Within ML-GGA-PBEsol, Zr2Ti5W2N8 (P2/m) is found to have a formation energy of -1.6 eV atom⁻¹. Pd2SnSe3 (P-3m1) was studied in ML-r2SCAN+rVV10, where its formation energy equals -0.4 eV atom⁻¹. Within ML-r2SCAN meta-GGA, Be₃Sc₆Zr₂N₂ (P3̄1m) is found to have a formation energy of -0.7 eV atom⁻¹. Within ML-r2SCAN meta-GGA, Pt₃Pd₂Am (Cmce) is found to have a formation energy of -0.6 eV atom⁻¹. Within ML-r2SCAN meta-GGA, Ca₂Sr₂BaGe₂N₆ (C2/c) is found to have a formation energy of -0.9 eV atom⁻¹. Within ML-r2SCAN meta-GGA, Hf2N2Se (Immm) is found to have a formation energy of -1.9 eV atom⁻¹. AuNi₁₅Ge₄ (P4/mmm) was studied in ML-r2SCAN meta-GGA, where its formation energy equals -0.2 eV atom⁻¹. Mg4As3PO16 (P4/mmm) was studied in ML-r2SCAN meta-GGA, where its formation energy equals -2.0 eV atom⁻¹.